Q: What does ML-DFT (r2SCAN) give for Dy<sub>2</sub>MgPt<sub>4</sub>Zn (R-3m)?
A: The rms Fermi velocity ⟨v_F²⟩^(1/2) is 7.55 ×10⁵ m/s.

Task: estimate the ML-DFT (r2SCAN) result for CePr<sub>2</sub>Y<sub>3</sub>Pt<sub>3</sub> (R-3m).
Answer: rms Fermi velocity ⟨v_F²⟩^(1/2) 2.34 ×10⁵ m/s

Q: What does ML-DFT (r2SCAN) give for Y<sub>2</sub>Au<sub>4</sub>AgGa<sub>3</sub> (P-4m2)?
A: The rms Fermi velocity ⟨v_F²⟩^(1/2) is 6.50 ×10⁵ m/s.

Task: estimate the ML-DFT (r2SCAN) result for Ba<sub>2</sub>Pd<sub>6</sub>CuP (R-3m).
Answer: rms Fermi velocity ⟨v_F²⟩^(1/2) 2.63 ×10⁵ m/s

Task: estimate the ML-DFT (r2SCAN) result for Ti3Ta3PtSi2 (P-62m).
Answer: rms Fermi velocity ⟨v_F²⟩^(1/2) 2.71 ×10⁵ m/s

Q: What does ML-DFT (r2SCAN) give for YMgCuPd (P3)?
A: The rms Fermi velocity ⟨v_F²⟩^(1/2) is 4.33 ×10⁵ m/s.

Q: What does ML-DFT (r2SCAN) give for Ir<sub>2</sub>AmTe (Pbcm)?
A: The rms Fermi velocity ⟨v_F²⟩^(1/2) is 1.95 ×10⁵ m/s.

Q: What does ML-DFT (r2SCAN) give for ordered ScAl<sub>0.2</sub>Ga<sub>0.8</sub> (P4/mmm)?
A: The rms Fermi velocity ⟨v_F²⟩^(1/2) is 4.57 ×10⁵ m/s.

Q: What does ML-DFT (r2SCAN) give for NiPt<sub>6</sub>Zn (P4/mmm)?
A: The rms Fermi velocity ⟨v_F²⟩^(1/2) is 3.85 ×10⁵ m/s.

Task: estimate the ML-DFT (r2SCAN) result for NbGa<sub>2</sub>Si<sub>6</sub> (C2/m).
Answer: rms Fermi velocity ⟨v_F²⟩^(1/2) 5.55 ×10⁵ m/s

Task: estimate the ML-DFT (r2SCAN) result for PdPtSi<sub>2</sub> (Pmc2<sub>1</sub>).
Answer: rms Fermi velocity ⟨v_F²⟩^(1/2) 7.63 ×10⁵ m/s

Q: What does ML-DFT (r2SCAN) give for CaMg<sub>5</sub>Zn<sub>2</sub>Rh<sub>3</sub> (P-3m1)?
A: The rms Fermi velocity ⟨v_F²⟩^(1/2) is 5.94 ×10⁵ m/s.

Q: What does ML-DFT (r2SCAN) give for Ba8RhPt2Po (P2/m)?
A: The rms Fermi velocity ⟨v_F²⟩^(1/2) is 3.00 ×10⁵ m/s.

Q: What does ML-DFT (r2SCAN) give for Mg<sub>2</sub>Pd<sub>8</sub>Zn (P4/mmm)?
A: The rms Fermi velocity ⟨v_F²⟩^(1/2) is 3.90 ×10⁵ m/s.

Task: estimate the ML-DFT (r2SCAN) result for Rh9Ga (C2/m).
Answer: rms Fermi velocity ⟨v_F²⟩^(1/2) 2.79 ×10⁵ m/s

Task: estimate the ML-DFT (r2SCAN) result for NaNi<sub>4</sub>In<sub>2</sub>Ga (R-3m).
Answer: rms Fermi velocity ⟨v_F²⟩^(1/2) 5.44 ×10⁵ m/s